Estimates, from a fitted model

Re: ML-estimated Debye temperature of V4In20Se
It's 200 kelvins.

Re: ML-estimated ΔH_f of Fe0.95Ni0.05S1.33 (C2/m)
It's -0.56 eV/atom.

Re: ML-estimated volume per atom of Na2PrN5O15
It's 12.48 Å³.

Re: ML-estimated highest Raman-active frequency of HgSb2S4
It's 340 cm⁻¹.

Re: ML-estimated band gap E_g of La5Cu6.33S7O3.69Si0.31
It's 2.58 eV.

Re: ML-estimated thermal conductivity of KRu2I7
It's 0.93 W/(m K).

Re: ML-estimated ΔH_f of Mn0.7Cd0.3S1.77
It's -0.62 eV/atom.

Re: ML-estimated band gap E_g of Ba8B12Ga10O41
It's 2.73 eV.